Estimated by a model fitted to DFT

monoclinic hafnia in P21/c, No. 14, Mg-Cd pair (MgHf–CdHf)
functional: surrogate DFT-HSE06
binding energy (positive if they attract) (between neutral defects): 0.95 eV